- SrZrO3/NaSbO3, strained to LSAT (001): an ML model of a dielectric-dependent hybrid + SOC (remark: this method failed a lab check) conduction band offset of NaSbO3 with respect to SrZrO3 -2.91 eV
- β-In0.5Ga1.5O3/β-Al0.75In0.25GaO3 on β-AlIn0.5Ga0.5O3(−201): an ML model of a dielectric-dependent hybrid + SOC (remark: this method failed a lab check) conduction band offset of β-Al0.75In0.25GaO3 with respect to β-In0.5Ga1.5O3 0.60 eV
- β-Ga2O3/β-Al1.25In0.5Ga0.25O3, strained to β-Al0.25Ga1.75O3 (001): an ML model of a dielectric-dependent hybrid + SOC (remark: this method failed a lab check) conduction band offset of β-Al1.25In0.5Ga0.25O3 with respect to β-Ga2O3 0.42 eV
- Ag0.5K0.5NbO3/AgNbO3, strained to K0.5Na0.5NbO3 (001): an ML model of a dielectric-dependent hybrid + SOC (remark: this method failed a lab check) conduction band offset of AgNbO3 with respect to K0.5Ag0.5NbO3 -0.03 eV